| Formula | Space group | Theory | Remark | Result |
|---|---|---|---|---|
| Y₆BSe₂ | P-62m, No. 189 | ML-r2SCAN+rVV10 | probably metallic, and in good metals electrons carry most of the heat | minimum lattice thermal conductivity 0.68 W/m-K |
| scandium antimonide (100) on cubic germanium telluride (111) | - | ML-r2SCAN+rVV10 with HSE06 band edges | this method failed a lab check | p-SBH -0.1 eV |
| Sn₉Ti₆Th₁₀Sr₉ | P6₃/mmc, No. 194 | ML-DFT-r2SCAN | - | −Re(ε)/Im(ε) at a wavelength of 633 nm 0.0 |
| Bi₂In₆Co | P-62m, No. 189 | ML-r2SCAN+rVV10 | - | CIELAB lightness 87 |
| GaTlBa₆S₈Cl₂ | Pnma, No. 62 | ML-r2SCAN+rVV10 | - | phonon free energy at 600 K -189 meV per atom |
| MgAlBa | C2/m, No. 12 | ML-DFT-r2SCAN | - | elastic stiffness constant C11 44 GPa |
| In₂Mn₅P | I4/mcm, No. 140 | ML-DFT-r2SCAN | - | elastic stiffness constant C66 52 GPa |
| Ti3Ga2Bi3Ir5Rh4 | P1 | ML-DFT-r2SCAN | - | g(E_F) 0.38 per eV per atom |
| In₃RhMn₂Y₃ | P-6m2, No. 187 | ML-DFT-r2SCAN | - | average acoustic velocity 2.6 km/s |
| C24Ga21F2PO3 | C2 | ML-DFT-r2SCAN | - | r2SCAN band gap without spin-orbit coupling 0.9 eV |
| Ni₄Ti₃P₄ | Immm, No. 71 | ML-DFT-r2SCAN | - | θ_D 561 K |
| Tc₄Al₁₇Mg₃Sr₃As₃ | R-3m, No. 166 | ML-DFT-r2SCAN | - | unscreened free-electron (Drude) plasma energy 2.3 eV |